Predictions of a model fitted to DFT for real and hypothetical materials (not simulated directly)

We ran ML-r2SCAN on sodium triniobate (NaNb3O8) (space group Pmmn) (at 300 K) and found that its isotopically pure lattice thermal conductivity is 3.4 W/(m K).

We ran ML-r2SCAN+rVV10 on CsYBeTe3 (space group Cmcm) (at 300 K) and found that its isotopically pure lattice thermal conductivity is 1.25 W/(m K).

When CdInSbTe (space group Pca2_1) (temperature: 300) is calculated with ML-r2SCAN, the mean lattice thermal conductivity with one isotope of each element at 300 K by the Boltzmann equation in r2SCAN is 3.9 W/(m K).

We ran ML-r2SCAN on As2FrO8Sb (space group P-3) (at 300 K) and found that its isotopically pure lattice thermal conductivity is 1.85 W/(m K).

We ran ML-r2SCAN+rVV10 on CoTeY (space group F-43m) and found that its mean lattice thermal conductivity with one isotope of each element at 300 K by the Boltzmann equation in r2SCAN is 9.4 W/(m K).

We ran ML-r2SCAN+rVV10 on Ba2CrS4 (space group C2) and found that its mean lattice thermal conductivity with one isotope of each element at 300 K by the Boltzmann equation in r2SCAN is 0.76 W/(m K).

We ran ML-r2SCAN on CuVP2S6 (space group P1) (temperature: 300) and found that its mean lattice thermal conductivity with one isotope of each element at 300 K by the Boltzmann equation in r2SCAN is 4.4 W/(m K).

When Au6Lu2O13Zn7 (space group Pnma) (at 300 K) is calculated with ML-r2SCAN, the isotopically pure lattice thermal conductivity is 3.9 W/(m K).